# Output of a DFT surrogate (not calculations)

ML-r2SCAN and r2SCAN+rVV10 run on CuRbS3Si (C2/m) finished: static dielectric constant = 6.45